Predictions of a model fitted to DFT for materials that may not exist (not first-principles results):

| formula | symmetry | method | result |
|---|---|---|---|
| NaAgPtF6 | I4/mmm | ML-r2SCAN meta-GGA | mean electron mass 2.41 electron masses |
| AuIrNi | #129 | ML-r2SCAN meta-GGA | predicted band gap 0.00 eV |